Estimates for ideal, clean interfaces

ML-r²SCAN+rVV10 run on film of cubic BaZrO3(100) on cubic AlAs(100) finished: work of interfacial separation = 1.79 J m-2
ML-r²SCAN+rVV10 run on Pm-3m NdHg(110) on R-3m Ba3P2O8(0001) (remark: this method failed a lab check: work of separation) finished: work of interfacial separation = 0.58 J m-2